Estimated by a model fitted to DFT

[ML-HSE06] ZnSe, Ni on interstitial sites in the +2 charge state, zinc-blende: migration energy = 0.59 eV
[surrogate HSE06] CaF2, vacancy-mediated Sb_Ca (V_Ca partner) carrying total charge +1, fluorite-type: activation energy for migration = 2.63 eV
[surrogate r2SCAN] CdTe (F-43m), Se hopping via vacancies, zinc-blende, on Te's site, paired with a vacancy of Te, charge 0: diffusion barrier = 1.66 eV
[estimated HSE06] GaSb, +4 state of diffusing Hf interstitials, zinc-blende: rate-limiting migration barrier = 1.83 eV
[ML-estimated r2SCAN] ZnTe (F-43m), interstitial Ru diffusion, zinc-blende, charge +1: migration enthalpy = 0.82 eV
[ML-estimated r2SCAN] bixbyite In2O3, Pd_int in the 0 charge state: energy barrier for diffusion (excluding formation) = 0.76 eV
[ML-predicted HSE06] SnO2, +2 state of Re interstitial, rutile: migration barrier = 1.49 eV
[ML-estimated r2SCAN] rhombohedral YOF, Cr(i)^+1: migration barrier = 1.99 eV
[ML-r2SCAN] ZrO2 (P42/nmc), sulfur hopping via vacancies, tetragonal, on O's site, paired with a vacancy of O, charge 0: activation energy for migration = 2.68 eV
[surrogate r2SCAN] Mo, K_Mo–V_Mo pair, bcc: hopping barrier for long-range diffusion = 1.84 eV
[ML-HSE06] C (Fd-3m), As migration by the interstitial mechanism, diamond-cubic, charge +1: migration energy = 4.58 eV
[surrogate r2SCAN] LiTaO3 (R3c), N on interstitial sites, q = +1, rhombohedral: kinetic barrier to long-range diffusion = 1.26 eV
[surrogate r2SCAN] Nb (Im-3m), Ag_Nb bound to a nearest-neighbour Nb vacancy, bcc: migration enthalpy = 1.04 eV
[ML-r2SCAN] GeO2 (P42/mnm), 0 state of mobile interstitial Mn, rutile: migration enthalpy = 0.39 eV
[surrogate r2SCAN] Ga2O3 (C2/m), interstitial Nb diffusion, β-phase, charge +2: migration enthalpy = 1.18 eV
[estimated r2SCAN] 4H-SiC, mobile interstitial W in charge state +4: migration enthalpy = 2.33 eV